amorphous As41Ge26Te33
functional: an ML model of a learned potential
mass density: 5.07 g/cm3

LiInMo3O8 (P3m1), Mg on In's site, in the growth that favours it most
functional: ML-r²SCAN with HSE06 band edges
remark: further charges may be stable
defect formation energy at mid-gap: 0.34 eV